According to ML-DFT-r2SCAN, the (111) surface of Mn3Hf in I4/mmm has a WF of 3.77 eV. At the ML-r2SCAN+U level, the (010) surface plane of ZrTiGe2O8 in Pmn21 shows a valence band maximum below the vacuum level of 8.10 eV.